compound & symmetry & theory & result \\
\hline
InKCaF$_{6}$ & Imm2, orthorhombic & ML-DFT-HSE06 & electronic contribution to the dielectric constant 1.97 \\
B$_{2}$AsP & R3m, rhombohedral & ML-DFT-HSE06 & electronic contribution to the dielectric constant 8.7 \\
Ba$_{3}$LaC$_{2}$Na$_{4}$F$_{5}$ & Cm, monoclinic & ML-DFT-r2SCAN & clamped-ion permittivity ε$_{∞}$ computed with the r2SCAN functional 4.69 \\
benitoite-type TiBaSi$_{3}$O$_{9}$ & - & ML-DFT-r2SCAN & clamped-ion permittivity ε$_{∞}$ computed with the r2SCAN functional 3.14 \\
Na4ZnAs2 & R-3m & ML-DFT-HSE06 & electronic contribution to the dielectric constant 5.37 \\
MgCdO$_{2}$ & I$\bar{4}$2d, tetragonal & ML-DFT-r2SCAN & clamped-ion permittivity ε$_{∞}$ computed with the r2SCAN functional 3.89 \\
Si$_{4}$HgC$_{8}$F$_{23}$ & P$\bar{1}$, triclinic & ML-r2SCAN and HSE06 & electronic contribution to the dielectric constant 2.02 \\
ZrHf$_{7}$O$_{16}$ & I$\bar{4}$m2, tetragonal & ML-DFT-HSE06 & electronic contribution to the dielectric constant 4.46 \\
Cs2LiScCl6 & P-3m1 & ML-r2SCAN and r2SCAN+rVV10 & electronic contribution to the dielectric constant 2.83 \\
SnF$_{5}$ & P1, triclinic & ML-r2SCAN and HSE06 & electronic contribution to the dielectric constant 2.20 \\
ReYNa$_{2}$N$_{4}$ & I2$_{1}$2$_{1}$2$_{1}$, orthorhombic & ML-DFT-r2SCAN & clamped-ion permittivity ε$_{∞}$ computed with the r2SCAN functional 5.04 \\
ZnWF6 & R-3 & ML-DFT-HSE06 & electronic contribution to the dielectric constant 2.37 \\